Estimated by a model fitted to DFT

ML-HSE06 predicts that Ba on Hf's site next to a vacancy of Hf in monoclinic HfO2 (remark: shallow levels aren't counted) has a ε(-2/-4) referenced to the valence band edge of 2.4 eV.
surrogate HSE06 predicts that a nearest-neighbor pair of a copper atom at an interstitial site and a vacancy on the aluminum site in α-Al2O3 (remark: shallow levels aren't counted) has a thermodynamic charge transition level (-1/-2) from the valence band of 4.08 eV.
ML-estimated HSE06 predicts that molybdenum in place of one indium atom beside substitutional chlorine on the oxygen sublattice in c-In2O3 (remark: shallow levels aren't counted) has a +3/+2 charge-state transition energy above the VBM of 1.8 eV.
ML-predicted HSE06 gives La on B's site next to Mg on B's site in h-BN [P63/mmc] (remark: shallow levels aren't counted) a location of ε(+2/+1) above the valence band edge of 0.68 eV.
estimated HSE06 predicts that Te on Se's site next to interstitial C in 2H-WSe2 (remark: shallow levels aren't counted) has a 0/-1 charge-state transition energy above the VBM of 1.45 eV.
ML-HSE06 predicts that substitutional C on the N sublattice next to a N_i interstitial in wurtzite GaN [P63mc] (remark: shallow levels aren't counted) has a +2/0 thermodynamic level (from VBM) of 1.38 eV.
ML-HSE06 predicts that Zn occupying one Si site in the first coordination shell of In on the Si sublattice in hafnon, HfSiO4 (remark: shallow levels aren't counted) has a thermodynamic -2/-3 level above the valence band of 2.26 eV.
ML-predicted HSE06 gives a nearest-neighbor pair of a W atom occupying a Zr site and Si substituting for Zr in baddeleyite (ZrO2) (remark: shallow levels aren't counted) a location of ε(+3/+2) above the valence band edge of 0.34 eV.
ML-HSE06 gives a single I atom replacing O next to substitutional Ge on the Sc site in bixbyite Sc2O3 (remark: shallow levels aren't counted) a ε(0/-2) above the valence band maximum of 4.95 eV.
ML-predicted HSE06 gives Be on Al's site next to interstitial vanadium (V, which isn't a vacancy) in wurtzite AlN [P63mc] (remark: shallow levels aren't counted) a charge-state transition level (0/+) referenced to the VBM of 3.38 eV.
estimated HSE06 predicts that Sr on Ga's site next to a vacancy of O in β-Ga2O3 (remark: shallow levels aren't counted) has a ε(+1/-1) referenced to the valence band edge of 3.37 eV.
ML-predicted HSE06 predicts that I occupying one O site paired with the Si-on-O substitution at nearest-neighbour distance in rutile SnO2 (remark: shallow levels aren't counted) has a transition level above valence band (+3/+1) of 1.86 eV.
surrogate HSE06 gives the Al_Ge-Zn_Ge complex in germanium (remark: shallow levels aren't counted) a transition level above valence band (-2/-3) of 0.52 eV.
surrogate HSE06 gives a single Sr atom replacing In next to substitutional Mg on the Zn site in crystalline InGaZnO4, with Ga and Zn ordered in rows (remark: shallow levels aren't counted) a transition level above valence band (+1/0) of 0.22 eV.
ML-HSE06 predicts that the N_O substitutional defect immediately neighbouring Zn occupying one Si site in α-quartz SiO2 (remark: shallow levels aren't counted) has a +1/0 level, VBM-referenced of 1.9 eV.
ML-estimated HSE06 gives a nearest-neighbor pair of a vacant C site and Ge at a C site in diamond (C) (remark: shallow levels aren't counted) a -1/-2 charge-state transition energy above the VBM of 3.04 eV.
ML-predicted HSE06 predicts that the nearest-neighbour pair of Zn at a site normally held by Hf and the In-on-Hf substitution in Hf0.5Zr0.5O2 in hafnia's polar orthorhombic form, with Hf and Zr in alternate (001) planes (remark: shallow levels aren't counted) has a ε(0/-1) − E_V of 0.95 eV.